A fitted model's guesses (not first-principles results)

We ran an ML model of a learned potential on amorphous Si<sub>0.68</sub>La<sub>0.32</sub>O<sub>0.92</sub>N<sub>0.613</sub> and found that its specific mass is 4.1 g/cm3. We ran ML-r²SCAN on amorphous Ge52Mg48 oxide (remark: a learned potential made the glass) and found that its energy of formation is -2.4 eV atom⁻¹. When cubic HfB<sub>12</sub>(110) on top of cubic C(100) is calculated with ML-r2SCAN+rVV10 with HSE06 band edges (remark: this method failed a lab check), the Φ<sub>Bn</sub> is 4.4 eV. When amorphous 64Y<sub>2</sub>O<sub>3</sub>–36Al<sub>2</sub>O<sub>3</sub> (mol%) is calculated with ML-r2SCAN with HSE06's shift (remark: a learned potential made the glass; this method failed a lab check), the predicted Tauc-plot optical bandgap is 5.5 eV. We ran ML-HSE06 + SOC on In0.5625Ga0.4375As/Al0.75Ga0.25As0.4375Sb0.5625 on InP(001) (remark: this method failed a lab check) and found that its hole barrier from the first layer into the second layer is -0.1 eV. When a ReO3-type ScF<sub>3</sub>(110)/rhombohedral Al<sub>2</sub>O<sub>3</sub>(0001) heterostructure, lattice match 2 is calculated with ML-r2SCAN+rVV10 with HSE06 band edges, the hole barrier from the film into the substrate is -2.7 eV. We ran ML-r2SCAN+U on cesium ditungstate in #14 and found that its shear modulus of elasticity is 29 GPa. When interstitial Sr in GeS<sub>4</sub>Sr<sub>2</sub> in #40 (optimal growth conditions for forming the defect) is calculated with ML-r2SCAN+rVV10 with HSE06 band edges (remark: further charges may be stable), the formation energy for E<sub>F</sub> in the middle of the band gap is 2.1 eV.